Machine-learning estimates, not calculations

Formula	Functional	Remark	Work of separation [J m⁻²]
PtGe(101) grown on TiB$_{2}$(10$\bar{1}$1)	estimated r²SCAN+rVV10	-	2.9
KHoS$_{2}$(0001) grown on LaSF(001)	estimated r²SCAN+rVV10	-	0.2
PtGe$_{2}$(110) grown on NbP(103)	estimated r²SCAN+rVV10	-	1.8
LaPt$_{2}$(111) grown on NaBiO$_{3}$(0001)	estimated r²SCAN+rVV10	this method failed a lab check: work of separation	3.4